Surrogate-model predictions

MgV2O6 (001)/WSe2 (0001) junction by estimated r2SCAN+rVV10 => interfacial work of separation 0.2 J/m^2
ScPt3 (111)/MgO2H2 (0001) junction by estimated r2SCAN+rVV10 (remark: this method failed a lab check: work of separation) => interfacial work of separation 1 J/m^2
ZrS (001)/ZnP2 (001) junction by estimated r2SCAN+rVV10 (remark: this method failed a lab check: work of separation) => interfacial work of separation 0.7 J/m^2
Cmce CoGe2(110) on F-43m SiGe(110) by estimated r2SCAN+rVV10 (remark: this method failed a lab check: work of separation) => interfacial work of separation 2.3 J/m^2